Rough figures, taken from calculations and perturbed at random.

Next is Pnnm FeSe2(101) on P-4m2 AlInAs2(001) [zincblende (100)], where approximate r2SCAN+rVV10 with HSE06 band edges puts the conduction offset (film less substrate) at 1.02 eV.
In this work, the energy relative to the main interface site (in place of As, in the interior of Al0.5Ga0.5As) for Sb substituting for As at the Al0.5Ga0.5As/GaAs(001) heterointerface (1.56×10¹⁴ per cm²) at the approximate r²SCAN level is about 0.2 eV.
The short answer is that the approximate r²SCAN segregation energy (from the interior of In0.5Al0.5P) for Sn substituting for Al, Ga or In at the In0.5Al0.5P/In0.5Ga0.5P(001) interface (1.55×10¹⁴ per cm²) is about 0.0 eV.
The entry for F (interstitial) at the boundary between the Si0.5Ge0.5 layer and the underlying Si(110) (1.19×10¹⁴ per cm²) (remark: the alloy is an ordered stand-in) records the approximate HSE segregation energy (from the interior of Si0.5Ge0.5) as about 0.0 eV.
